Surrogate-model predictions:

crystal, symmetry, system, theory, result
monoclinic MnGeO2(TeO3)2, C2/m, -, ML-r2SCAN+rVV10 shifted to the HSE06 gap, reciprocal dispersive power 24.2
tetragonal Y2GaCuSb2P, I-4m2, -, ML-DFT-r2SCAN, density of states at the Fermi level 0.275 per eV per atom
monoclinic C6H16I2N2Pt, C2/c, -, ML-r2SCAN+rVV10, cell volume per atom 11.1 A^3/atom
tetragonal BaB2C2, I4/mcm, absolute temperature 300 K, ML-DFT-r2SCAN, phonon frequency below which 90% of the heat is carried 584 1/cm